Estimated by a model fitted to DFT

| compound | theory | remark | result |
|---|---|---|---|
| WSi-terminated W₅Si₃(110) (W5Si3 structure) with a Ca(001) overlayer | estimated r²SCAN+rVV10 | this method has passed no lab check, and failed one on pairs that react | ideal work of separation (W_sep) 2.5 J/m² |
| Pnma Ca2Sn(001) on Cmc21 Cs2S3(110) | estimated r²SCAN+rVV10 | - | separation work 1 J/m² |
| M'-type GdTaO₄(001) with a tetragonal Ga₂AsP(100) [zincblende (110)] overlayer | estimated r²SCAN+rVV10 | - | separation work 0.7 J/m² |
| rhombohedral Ba₂PCl(011̄2) with a trigonal MgO₂H₂(0001) overlayer | estimated r²SCAN+rVV10 | - | separation work 0.5 J/m² |
| Pm-3m LaPd3(110) on Imma Zn2SnO4(001) [spinel (100)] | estimated r²SCAN+rVV10 | this method failed a lab check: work of separation | separation work 2.5 J/m² |
| monoclinic TaTe₂(201̄) with a rutile-type RuO₂(100) overlayer | estimated r²SCAN+rVV10 | - | separation work 0.4 J/m² |
| Pm-3m TbMg(111) on P63/mmc Tm(10-10) | estimated r²SCAN+rVV10 | - | separation work 2.2 J/m² |
| cubic BaO(100) with an orthorhombic perovskite NaMgF₃(010) overlayer | estimated r²SCAN+rVV10 | - | separation work 1.8 J/m² |
| orthorhombic FeAl₃Si₂(001) with a β-Co(111) overlayer | estimated r²SCAN+rVV10 | - | separation work 3.7 J/m² |
| hexagonal SrIn₂P₂(101̄0) with a hexagonal Zr₅Al₃C(101̄1) overlayer | estimated r²SCAN+rVV10 | this method failed a lab check: work of separation | separation work 1.6 J/m² |
| zircon-type HfSiO₄(110) with a monoclinic SrGa₄O₇(100) overlayer | estimated r²SCAN+rVV10 | - | separation work 1.3 J/m² |
| I4/mcm Fe2B(211) on Pm-3m CoGa(110) | estimated r²SCAN+rVV10 | - | separation work 3.7 J/m² |
| hexagonal Mg(101̄1) with a tetragonal Ta₂Si(101) overlayer | estimated r²SCAN+rVV10 | - | separation work 2.4 J/m² |
| Cmc21 Cs2S3(110) on Fm-3m Li2S(111) | estimated r²SCAN+rVV10 | - | separation work 0.2 J/m² |
| Pm-3m ThTe(110) on Cmcm TaB(001) | estimated r²SCAN+rVV10 | - | separation work 2.5 J/m² |
| orthorhombic ZrTe₅(010) with a full-Heusler Co₂FeAl(111) overlayer | estimated r²SCAN+rVV10 | - | separation work 1.8 J/m² |
| tetragonal K₂MgH₄(001) with a tetragonal Cr₅B₃(101) overlayer | estimated r²SCAN+rVV10 | this method failed a lab check: work of separation | separation work 0.8 J/m² |
| monoclinic NbSb₂(201̄) with a hexagonal Be(0001) overlayer | estimated r²SCAN+rVV10 | - | separation work 1.4 J/m² |
| TiAl3-type NbGa₃(001) with a cubic YIr₂(111) overlayer | estimated r²SCAN+rVV10 | - | separation work 3.4 J/m² |
| cubic GaAs(110) with a cubic SrN₂O₆(110) overlayer | estimated r²SCAN+rVV10 | - | separation work 0.4 J/m² |
| Pm-3m FeNi3(111) on Fd-3m LiZn(110) | estimated r²SCAN+rVV10 | - | separation work 3.2 J/m² |
| Pm-3m LaZn(111) on Fd-3m NdMg2(111) | estimated r²SCAN+rVV10 | - | separation work 1.9 J/m² |
| P6/mmm TaB2(10-11) on I4/mcm Ta2Si(211) | estimated r²SCAN+rVV10 | - | separation work 3.9 J/m² |
| Pm-3m NbO(110) on Fddd Ag2SeO4(011) | estimated r²SCAN+rVV10 | this method failed a lab check: work of separation | separation work 2 J/m² |
| trigonal Ag₂BaS₂(0001) with a TaN(101̄0) (P6̄m2) overlayer | estimated r²SCAN+rVV10 | this method failed a lab check: work of separation | separation work 0.7 J/m² |
| cubic PrH₂(110) with a cubic HfW₂(100) overlayer | estimated r²SCAN+rVV10 | - | separation work 2.7 J/m² |
| α-CaF₂(110) with a rhombohedral InGaZnO₄(112̄0) overlayer | estimated r²SCAN+rVV10 | - | separation work 0.9 J/m² |
| Au(111) on Al-ended AlB2(0001) (aluminium diboride structure) | estimated r²SCAN+rVV10 | this method has passed no lab check, and failed one on pairs that react | ideal work of separation (W_sep) 3.1 J/m² |
| orthorhombic PdSi(011) with a cubic ThN(100) overlayer | estimated r²SCAN+rVV10 | - | separation work 2.5 J/m² |
| CsCl-type HoRh(111) with a tetragonal FePt(001) overlayer | estimated r²SCAN+rVV10 | - | separation work 4 J/m² |
| matlockite-type PbBrF(001) with a tetragonal CuAu(001) overlayer | estimated r²SCAN+rVV10 | this method failed a lab check: work of separation | separation work 0.7 J/m² |
| cubic LuMg(100) with a tetragonal Ti₅Te₄(110) overlayer | estimated r²SCAN+rVV10 | - | separation work 1.7 J/m² |